# Estimates from a network trained on simulations for materials that may not exist (not calculations)

We ran ML-r2SCAN+rVV10 on Ca(111) on Ta-ended Ta2AlC(0001) (211 MAX structure) (remark: this method failed a lab check) and found that its work of separation is 2.36 J/m². When the zirconium monosilicide (111)/nickel monoaluminide (110) interface is calculated with ML-r2SCAN+rVV10 (remark: this method failed a lab check), the work of separation is 2.78 J/m². When the scandium phosphate (100)/lanthanum (111) interface is calculated with ML-r2SCAN+rVV10 (remark: this method failed a lab check), the work of separation is 1.12 J/m². When the tin dioxide (101)/thallium (0001) interface is calculated with ML-r2SCAN+rVV10 (remark: this method failed a lab check), the work of separation is 1.12 J/m². We ran ML-r2SCAN+rVV10 on the yttrium orthoaluminate (100)/iron (110) interface (remark: this method failed a lab check) and found that its work of separation is 1.74 J/m². We ran ML-r2SCAN+rVV10 on the potassium chloride (001)/iron (110) interface (remark: this method failed a lab check) and found that its work of separation is 0.45 J/m². We ran ML-r2SCAN+rVV10 on Na(110) on BaF2(111) (fluorite structure) (remark: this method failed a lab check) and found that its work of separation is 0.28 J/m². We ran ML-r2SCAN+rVV10 on Al3Sc(111) on TaN(10−11) (ε-TaN structure) (remark: this method failed a lab check) and found that its work of separation is 2.73 J/m². We ran ML-r2SCAN+rVV10 on the yttrium oxyfluoride (0001)/copper (111) interface (remark: this method failed a lab check) and found that its work of separation is 0.46 J/m². We ran ML-r2SCAN+rVV10 on the tin dioxide (101)/antimony (0001) interface (remark: this method failed a lab check) and found that its work of separation is 0.62 J/m². When the niobium nitride (001)/platinum (001) interface is calculated with ML-r2SCAN+rVV10 (remark: this method failed a lab check), the work of separation is 3.46 J/m². When the zinc blende-type silicon carbide (110)/sodium (110) interface is calculated with ML-r2SCAN+rVV10 (remark: this method failed a lab check), the work of separation is 1.34 J/m². We ran ML-r2SCAN+rVV10 on the cadmium fluoride (110)/ruthenium aluminide (110) interface (remark: this method failed a lab check) and found that its work of separation is 1.39 J/m². We ran ML-r2SCAN+rVV10 on TiN(001) on V-ended V3Si(111) (A15 structure) (remark: this method failed a lab check) and found that its work of separation is 2.79 J/m². When TiN(001) on V-ended VB2(0001) (aluminium diboride structure) is calculated with ML-r2SCAN+rVV10 (remark: this method failed a lab check), the work of separation is 3.24 J/m². When the lanthanum indate (100)/aluminum (111) interface is calculated with ML-r2SCAN+rVV10 (remark: this method failed a lab check), the work of separation is 1.77 J/m².